crystal  functional  work of separation without relaxation [J m⁻²]
Sb(0001)–1L MoS2 interface  ML-r2SCAN+rVV10  0.26